Neural-network predictions for known or invented materials:

When an InGaO3(0001)/CsCuO(110) junction is calculated with ML-r²SCAN+rVV10 (remark: this method failed a lab check), the work of separation is 0.42 J/m².
We ran ML-HSE06 + SOC on the AlGaN (Al content 12.5%)/In0.125Al0.5625Ga0.3125N heterojunction, strained to Mg0.0625Zn0.9375O (0001) (remark: this method failed a lab check) and found that its electron barrier from the first layer into the second is 0.16 eV.
We ran ML-DFT (r2SCAN) on a-Si-La-O-N (cation ratio Si:La = 79:21, N/(N+O) = 0.07) (remark: a learned potential made the glass) and found that its estimated gap with tail states is 3.89 eV.
We ran ML-hybrid DFT (HSE06) on RbLaHgSe3 [Cmcm] and found that its estimated band gap is 2.18 eV.
When Cs2KMg2H7 [I4/mmm] is calculated with ML-DFT (r2SCAN) (remark: without LO-TO splitting), the top optical phonon is 1219 cm⁻¹.
When a Mn3Ga(001)/BiGaO3(010) junction is calculated with ML-r²SCAN+rVV10 (remark: this method failed a lab check), the work of separation is 1.04 J/m².
We ran ML-DFT (r2SCAN) on amorphous Si60Al40 oxide (remark: a learned potential made the glass) and found that its formation energy is -2.97 eV/atom.
We ran ML-DFT (r2SCAN) on a-InZnTiOx (In:Zn:Ti = 68:21:11) (remark: a learned potential made the glass) and found that its static dielectric constant is 17.1.
We ran ML-r²SCAN with HSE06 band edges on the V(Fe) defect in FeSi3As2 [P1] (under the most favorable growth conditions for the defect) (remark: further charges may be stable) and found that its formation energy with Fermi level in mid gap is 2.38 eV.
When CaNi8SbP2Au5 [Immm] is calculated with ML-DFT (r2SCAN), the energy of formation is -0.28 eV per atom.
When Mg on Cd2SeTe(001) is calculated with ML-DFT (r2SCAN), the interface energy is -0.91 J/m².
When a film of Al3Lu on a-SiO2 is calculated with ML-DFT (r2SCAN) (remark: a learned potential made the glass), the unrelaxed work of separation is 1.38 J/m².
When Sb on Cu's site in Cs2CuCdInS4 [Cc] is calculated with ML-hybrid DFT (HSE06) (remark: further charges may be stable), the transition level above valence band (+1/0) is 1.24 eV.
We ran ML-HSE06 + SOC on the InP/Hg0.5Cd0.5S0.9375Se0.0625 heterojunction, strained to InP (001) (remark: this method failed a lab check) and found that its electron barrier from the first layer into the second is -0.68 eV.
We ran ML-DFT (r2SCAN) on a (021)-oriented Rh6SiC4 surface [Cmcm] and found that its adsorption energy of OH by r2SCAN is -0.76 eV.
When a (01-1)-oriented Y3Hf3Si2Ge surface [P1] is calculated with ML-DFT (r2SCAN), the work function is 3.27 eV.